Predictions of a model fitted to DFT for possibly hypothetical materials (not first-principles results):

| Compound | Symmetry | Theory | ωp [eV] |
|---|---|---|---|
| AuSnN2 | R-3m | ML-r²SCAN+rVV10 | 4.44 |